Machine-learned estimates follow: all values approximate what the named method would give, and none is a calculation or measurement. Some random noise has been added.

For the nearest-neighbour pair of Ta on a host lattice site and an extra Li atom between lattice sites in Si, the pair stabilization energy (energy saved by combining two neutral defects into a neutral complex) at the surrogate HSE06 level of theory is 0.71 eV.
What does surrogate HSE06 give for the defect-pair binding energy of a single C interstitial as a nearest neighbour of substitutional P on the Si site in SiGe, ordered as zinc blende (the real alloy is random) (remark: all defects neutral)? 1.1 eV.
Surrogate HSE06 | the Hf-on-Si substitution in the first coordination shell of As substituting for Si in Si (remark: all defects neutral) | defect-pair binding energy | 1.1 eV
The surrogate HSE06 value of the total neutral-cluster binding energy for a vacancy decorated with two B and two Si on adjacent substitutional sites in germanium is 0.1 eV.
For a system consisting of the 1NN complex of a single C atom replacing Ge with one Al atom in an interstitial position in SiGe (F-43m), the surrogate HSE06 binding energy (cost of moving the two defects far apart, all species neutral) is about 0.7 eV.
Surrogate HSE06 total binding energy (energy released on assembling the neutral cluster from isolated neutral defects) for a monovacancy with three Sn and one N substituted in its first shell in germanium: about 3.24 eV.
In the surrogate HSE06 description of an interstitial Cr atom in the first coordination shell of the Mn-on-Si substitution in Si, the pair binding strength (energy by which the neutral pair lies below its separate neutral constituents) is 2.86 eV.
Estimated binding energy of the added interstitial for interstitial Li attached to the Bi3V cluster in germanium (remark: all defects neutral) (surrogate HSE06): about 0.69 eV.
The interstitial trapping energy for Ge containing an extra Cu atom between lattice sites attached to a cluster of four B substituted next to a vacancy (remark: all defects neutral), according to surrogate HSE06, is 2.1 eV.
The pair dissociation energy (energy needed to split the neutral pair into isolated neutral defects) for silicon with an interstitial W atom sitting right next to Ru at a site normally held by Si, according to surrogate HSE06, is 2.0 eV.
The table lists the surrogate HSE06 binding energy (separated minus paired, all defects neutral) for the Ca-on-Si substitution paired with an extra Au atom between lattice sites at nearest-neighbour distance in silicon as 2.63 eV.
The surrogate HSE06 pair binding energy (energy of the isolated neutral defects minus that of the neutral pair) for Co occupying one Ge site directly beside C on the Ge sublattice in Ge is 0.2 eV.
We report the surrogate HSE06 pair stabilization energy (energy saved by combining two neutral defects into a neutral complex) for the La_Ge substitutional defect and one Zn atom in place of a host Si atom side by side in SiGe, ordered as zinc blende (the real alloy is random) as 1.23 eV.
Within the surrogate HSE06 approximation, the incremental interstitial binding energy for an interstitial Mo atom attached to the SV cluster in germanium (remark: all defects neutral) takes the value 2.8 eV.
[surrogate HSE06] The binding energy of the added interstitial for a vacancy with three Zn on neighbouring lattice sites in germanium with an interstitial S atom attached (remark: all defects neutral) is 5.1 eV.
Estimated neutral complex binding energy for germanium containing substitutional Si on the Ge site and the Mg_Ge substitutional defect as nearest neighbours (surrogate HSE06): 0.6 eV.
